Crystal, Theory, Remark, Ideal work of separation [J/m²]
"Nb2AlC(10-10)/TiSi(001), lattice match 2", ML-r²SCAN+rVV10, this method failed a lab check, 2.4